# Predictions of a model fitted to DFT for real and hypothetical materials (not first-principles results)

Task: estimate the ML model of a learned potential result for glassy Si28.7La7.6O53.5N10.2.
Answer: mass density 3.33 g/cc